Surrogate-model predictions

| Compound | Case | Theory | Result |
|---|---|---|---|
| polar orthorhombic HfO2 | Sn occupying one Hf site paired with the W-on-Hf substitution at nearest-neighbour distance | ML-estimated HSE06 | complex binding energy for total charge -5 -0.49 eV |
| 4H-SiC | nearest-neighbor pair of substitutional S on the C sublattice and S substituting for C | ML-estimated HSE06 | reaction energy gain for S_C(0) + S_C(+1) → S_C–S_C(+1) 0.33 eV |